Estimated by a model fitted to DFT

LiPb(10-11) on top of ZnGeN2(100); ML-estimated r2SCAN+rVV10 (remark: this method failed a lab check: work of separation); work of separation W_sep: 1.9 J m-2